Estimates, from a fitted model

compound | ML-estimated band gap [eV]
KGeBr3 (potassium germanium bromide) | 2.9
YKTe3O8 (P-1) | 3.7
cesium lithium iron oxide Cs0.92Li0.08FeO2 | 2.9
LiH2S0.2BrO0.8 | 5.4
B0.72Cs0.28N0.67 | 4.0
Gd3BWS9 | 2.1
Mg4P2I3 | 2.7
P2PtSe6 | 1.2
Ca3S2Se | 4.1
CeSeCl | 2.1
ZnAgAsS4 | 2.1
chromium bismuth oxide CrBi14O24 | 2.8
CuBiPt0.96Pd0.04S3 | 0.8
CdSe0.79S0.21 | 1.8
Sr0.3Ba2.7BPS7 | 3.1
TiIO | 1.7
silver cadmium lanthanum telluride AgCd2LaTe4 | 1.0
Fe0.5Co0.5Sb2S4 | 0.8
Al0.6In0.4Sb0.25As0.75 | 1.4
AgIr0.18In2.82P2Se2 | 1.0
potassium scandium chloride K3Sc2Cl9 | 4.9
lanthanum tungsten oxide La6WO12 | 3.6
CoSi2.25Ge0.75P3 | 1.3
potassium bismuth selenide KBi3Se5 | 0.48